The following values are all machine-learning estimates of the named functional's results, rather than calculations or measurements. Some random noise has been added.

Checked the surrogate HSE06 hybrid DFT interstitial binding energy (relative to the existing neutral cluster and a distant neutral interstitial, positive if bound) for the defect in silicon made by adding Pt at an interstitial site to a vacancy decorated with one Bi on adjacent substitutional sites and got 3.90 eV.
For reference, the surrogate HSE06 hybrid DFT binding energy (positive if they attract) (between neutral defects) for C_Ge–W_Si in zinc-blende SiGe (ordered arrangement of the alloy atoms) is 1.6 eV.
The surrogate HSE06 hybrid DFT capture energy (drop in energy on adding one neutral interstitial to the neutral cluster) for the complex formed when one Cl atom in an interstitial position joins a cluster of two Al substituted next to a vacancy in diamond cubic Si (Fd-3m) is 3.9 eV.
When the defect in diamond-cubic Ge (Fd-3m) made by adding the Ti_i defect to the S4V complex (remark: all defects neutral) is treated with surrogate HSE06 hybrid DFT, the stepwise interstitial binding energy is 2.57 eV.
The value we adopt for the surrogate HSE06 hybrid DFT E_bind for neutral defects (positive means attraction) of Cr_Si-F_i in Si (silicon) is about 1.4 eV.
What does surrogate HSE06 hybrid DFT give for the capture energy (drop in energy on adding one neutral interstitial to the neutral cluster) of the defect in Si made by adding the Zr interstitial to a cluster of one B substituted next to a vacancy? 4.2 eV.
In this work, the sequential binding energy (energy with which the preformed neutral cluster holds one further neutral interstitial) for one Pt atom in an interstitial position bound to a cluster of one B substituted next to a vacancy in diamond cubic Si (Fd-3m) at the surrogate HSE06 hybrid DFT level is 4.7 eV.
The surrogate HSE06 hybrid DFT prediction for the pairing energy for neutral pair from neutral constituents (positive means attraction) of an interstitial S atom complexed with La on a lattice site in Si is 2.1 eV.
In the surrogate HSE06 hybrid DFT description of a cluster of three P substituted next to a vacancy in diamond-cubic Ge (Fd-3m), the full dissociation energy (cost of separating the cluster into a vacancy and individual dopants, all neutral) is about 4.2 eV.
As for the Ag–Ta complex (Ag_{i}–Ta_{Ge}) in α-Ge, the binding energy Eb (neutral defects, energy cost of separating the pair) with surrogate HSE06 hybrid DFT comes out at 1.0 eV.
The surrogate HSE06 hybrid DFT result for the Eb for neutral defects (isolated defects minus complex) of a defect pair of an interstitial zirconium atom and substitutional cadmium on the silicon site in zinc-blende Si0.5Ge0.5 (an ordered alloy) is 2.40 eV.
The entry for the rhenium-niobium pair (Re_Si–Nb_Si) in diamond cubic silicon (Fd-3m, #227) records the surrogate HSE06 hybrid DFT E_bind (neutral defects, energy released on pairing) as about 2.4 eV.
As for Sb on Ge's site next to interstitial Cu in zinc-blende SiGe (F-43m, an ordered alloy), the pair binding energy for neutral defects (energy released on pairing) with surrogate HSE06 hybrid DFT comes out at about -0.1 eV.
Method: surrogate HSE06 hybrid DFT; property: complex binding energy (positive if bound) for neutral defects; structure: the Cu(Ge)-N(Ge) complex in α-germanium; value: 1.0 eV.
Method: surrogate HSE06 hybrid DFT; property: binding energy (positive if they attract) (between neutral defects); structure: N on Si's site next to interstitial Zr in zinc-blende SiGe (F-43m, an ordered alloy); value: 2.4 eV.
